The numbers that follow are not calculations or measurements: all are machine-learned estimates of what the specified method would give. Some random noise has been added.

The surrogate HSE06 binding energy (energy released when two neutral defects form a neutral pair) for a defect pair in bixbyite In2O3 with one Y atom in place of a host In atom next to the H_i defect is 0.78 eV.
Note on Tl(0001)/polar orthorhombic hafnia-type HfO2(210) with F at a dose of 9.6e14 cm^-2 between film and substrate (remark: this method failed a lab check: a work of adhesion's change between two substrates): work of separation (relaxed separated slabs minus the joined interface, per unit area, with the impurity on its preferred side) with surrogate r2SCAN+rVV10 is about 1.52 J/m2.
According to surrogate r2SCAN, the minimum segregation energy (interface minus semiconductor interior, at the most favourable site) for Te at a site normally held by Si at the interface of Si(111) with an overlayer of Zr2Si (remark: an idealized interface) equals -1.6 eV.
Entry for the Bi_Sn substitutional defect adjacent to the P_O substitutional defect in rutile SnO2: surrogate HSE06 binding energy (cost of moving the two defects far apart, all species neutral) = 3.4 eV.
Estimated segregation energy (negative when the best interface site is more stable than a site inside the semiconductor) for the Cl interstitial placed at the Ru-on-Si(110) interface (remark: an idealized interface) (surrogate r2SCAN): -1.8 eV.
For reference, the surrogate r2SCAN relaxed film-substrate work of separation for K(110) on FeB-type TiSi(001) with C at 1.57 monolayer coverage where the two meet (remark: not checked against measurements) is 1.08 J/m².
For a system consisting of the Cl_i defect in the first coordination shell of Cl occupying one O site in Al2O3 (R-3c), the surrogate HSE06 pair binding energy (neutral charge states, negative if unbound) is 4.4 eV.
Evaluating the film-substrate work of separation (including relaxation, with the impurity remaining on the surface where it is more stable) for the Ag(001)/ZrN(001) (rock salt structure) boundary decorated with 8.6e14 atoms/cm² of C (remark: this method has passed no lab check, and failed one on pairs that react) with surrogate r2SCAN+rVV10 gives about 1.90 J/m2.
The value we adopt for the surrogate HSE06 neutral-pair binding energy (positive when the pair is more stable than its separate neutral parts) of SiGe with interstitial Ru sitting right next to interstitial Sc is about 1.2 eV.
Next is a single Au atom replacing Si directly beside Re occupying one Si site in SiGe, ordered as zinc blende (the real alloy is random) (remark: all defects neutral), where surrogate HSE06 puts the defect-defect binding energy at 0.5 eV.
If you need the total complex binding energy (summed formation energies of the neutral constituents minus that of the neutral cluster) for the vacancy-dopant cluster Mg2V in silicon, surrogate HSE06 gives about 4.33 eV.
Density functional theory with surrogate HSE06 puts the complex binding energy (sum of the two neutral formation energies minus that of the neutral pair) for H at an interstitial site immediately neighbouring one Hf atom in an interstitial position in zinc-blende ZnS at 2.50 eV.
